CuSe<sub>2</sub>/ZnO(10-10)
functional: ML-DFT-r2SCAN
interface energy per unit area: 1.0 J/m^2

Ba<sub>2</sub>CaWO<sub>6</sub> (C2/m, #12), Vac<sub>O</sub>
functional: ML-DD-RSH-CAM
remark: further charges may be stable
charge-state transition level (0/+1) referenced to the VBM: 5.0 eV

Y<sub>2</sub>CBr<sub>2</sub> (R-3m, #166)
functional: ML-r²SCAN and r²SCAN+rVV10
static k value: 24

1L HfS<sub>2</sub> contacted by PdBi<sub>2</sub>
functional: ML-r²SCAN+rVV10 with HSE06 band edges
remark: this method failed a lab check
Schottky barrier to the conduction band: 0.2 eV